These calculated values have been blurred a little, so none is exact

Q: What does approximate HSE06 give for an O_i interstitial in Hf0.5Zr0.5O2 in hafnia's polar orthorhombic form, with Hf and Zr in alternate (001) planes (remark: the host may rearrange around O_i(+2))?
A: The +2/0 level relative to the VBM is 1.2 eV.